Machine-learning estimates, not calculations

{"formula": "Na₃As (101̄0) deposited on ZnTiO₃ (0001)", "xc": "ML-predicted r2SCAN+rVV10", "work of separation W_sep [J/m^2]": 1.74}
{"formula": "Ba (110) deposited on BaO-ended cubic perovskite-type BaZrO₃ (001)", "xc": "ML-predicted r2SCAN+rVV10", "remark": "this method failed a lab check: a work of adhesion's change between two substrates", "work of separation W_sep [J/m^2]": 0.66}
{"formula": "KLaTe₂ (0001) deposited on rhombohedral InSe (0001)", "xc": "ML-predicted r2SCAN+rVV10", "work of separation W_sep [J/m^2]": 0.17}
{"formula": "P-3m1 Co2AlSi2(11-20) on Fm-3m LaH2(110)", "xc": "ML-predicted r2SCAN+rVV10", "work of separation W_sep [J/m^2]": 1.6}